Estimates for ideal, clean interfaces

Calculations on P-3m1 CaCd2As2(0001) on Fmmm Rb2P3(111) with ML-estimated r2SCAN+rVV10 yield a work of separation of 0.49 J/m².
Calculations on tetragonal PdHg (111) on top of cubic CoSi (100) with ML-estimated r2SCAN+rVV10 yield a work of separation of 3.06 J/m².
With ML-estimated r2SCAN+rVV10, we obtain for hexagonal LiPd (101̄0) on top of cubic Rb₂SnCl₆ (110) (remark: this method failed a lab check: work of separation) a work of separation of 1.26 J/m².
Calculations on full-Heusler Co₂MnAl (110) on top of antifluorite Ir₂P (110) with ML-estimated r2SCAN+rVV10 yield a work of separation of 4.6 J/m².
Calculations on R-3m As(0001) on Pm-3m NbIr3(110) with ML-estimated r2SCAN+rVV10 yield a work of separation of 2.87 J/m².
With ML-estimated r2SCAN+rVV10, we obtain for Pm-3n Mo3Ge(100) on Pm-3m HoTl(110) a work of separation of 3 J/m².
Calculations on Fm-3m CaTe(100) on P42/mnm ZnF2(100) with ML-estimated r2SCAN+rVV10 yield a work of separation of 0.65 J/m².
Calculations on body-centered cubic Li (100) on top of tetragonal Ti₅Si₄ (001) with ML-estimated r2SCAN+rVV10 yield a work of separation of 2 J/m².
Calculations on Pm-3m NbIr3(110) on Fm-3m Pd(110) with ML-estimated r2SCAN+rVV10 yield a work of separation of 6.05 J/m².
With ML-estimated r2SCAN+rVV10, we obtain for cubic ThO₂ (110) on top of tetragonal Pb₂ZrTiO₆ (100) [perovskite (110)] a work of separation of 1.55 J/m².
Calculations on P-6m2 NbN(10-10) on P-3m1 PtTe2(0001) with ML-estimated r2SCAN+rVV10 yield a work of separation of 0.45 J/m².
With ML-estimated r2SCAN+rVV10, we obtain for orthorhombic Cu₂GeTe₃ (121) on top of hexagonal YSi₂ (101̄1) a work of separation of 0.95 J/m².